Rough figures, taken from calculations and perturbed at random.

Our approximate HSE06 estimate of the complex binding energy ((Hf_{Ge}–Y_{Ge})^{+1} from Hf_{Ge}^{0} + Y_{Ge}^{+1}, > 0 is attractive) for a pair made of yttrium replacing germanium and hafnium replacing germanium in quartz-type germanium dioxide (remark: the host may rearrange around Hf_Ge–Y_Ge(+1); a lower state of Hf_Ge–Y_Ge(+1) may be missing; Y_Ge can rearrange into a lower defect; the host may rearrange around Y_Ge(+1)) is about 0.48 eV.
In this work, the complex binding energy ((C_{N}–Hf_{Si})^{-1} from C_{N}^{-1} + Hf_{Si}^{0}, > 0 is attractive) for a pair made of hafnium replacing silicon and carbon replacing nitrogen in beta-silicon nitride (P63/m, No. 176) at the approximate HSE06 level is -0.5 eV.
The approximate r2SCAN value of the complex binding energy ((O_{S}–Ti_{Mo})^{-1} from O_{S}^{0} + Ti_{Mo}^{-1}, > 0 is attractive) for O on S's site next to Ti on Mo's site in 2H-MoS2 (P63/mmc) is 0.33 eV.
Question: For a pair made of an aluminum vacancy and silicon replacing aluminum in θ-alumina (remark: the host may rearrange around Si_Al–v_Al(0)), what is the complex binding energy ((Si_{Al}–V_{Al})^{0} from Si_{Al}^{+1} + V_{Al}^{-1}, > 0 is attractive) in approximate PBE0? Answer: about 0.6 eV.
As for a vacancy of O next to a vacancy of O in HfSiO4 (I41/amd), the complex binding energy ((V_{O}–V_{O})^{+1} from V_{O}^{0} + V_{O}^{+1}, > 0 is attractive) with approximate r2SCAN comes out at about 1.17 eV.
Checked the approximate HSE06 complex binding energy (Fermi energy at the valence band edge, > 0 is attractive) for Si on C's site next to interstitial F in 4H-SiC (P63mc) and got about 2.6 eV.
